LaGaCrGe (space group Pmmm)
functional: ML-DFT-r2SCAN
Young's modulus: 114 GPa

Ba2TcO5 (space group Pnma, #62)
functional: ML-GW (G0W0 from r2SCAN)
predicted band gap with SOC: 1.10 eV

Ga27As25N2 (space group P1, #1)
functional: ML-r2SCAN shifted to the HSE06 gap
589 nm refractive index: 3.68

Tl2MoSe4 (space group Pnma), at 300 K
functional: ML-r2SCAN+rVV10
heat-capacity-weighted relative anharmonic linewidth (% of phonon frequency): 7.90

SrCaFe2Te3PdAu4 (space group R-3m, #166)
functional: ML-DFT-r2SCAN
free-carrier plasma energy without interband screening: 2.17 eV

amorphous Si62H24O14 at 1.896 g/cm³
functional: ML-r2SCAN+rVV10
remark: a learned potential made the glass; the potential biases the coordination
average coordination number: 3.7

Ba6PtAgIn (space group P312, #149)
functional: ML-DFT-r2SCAN
optical reflectivity R at 633 nm: 58.8 %

RbMgSb (space group P3c1, #158), 300 K
functional: ML-r2SCAN+rVV10
phonon thermal conductivity parallel to c: 1.30 W/(m K)